| formula | symmetry | functional | ion-clamped dielectric constant (r²SCAN) |
|---|---|---|---|
| TlYS<sub>2</sub> | R-3m | ML-r²SCAN | 6.58 |